Na2CeBr6 (P-31m)
functional: ML-r2SCAN+rVV10
hole mass: 3 m_e